Machine-learning estimates, not calculations

MoO2 (010) [P21/c]/4H SiC (11-20) interface by ML-r²SCAN+rVV10 (remark: this method failed a lab check: work of separation) → work of separation 3.18 J/m²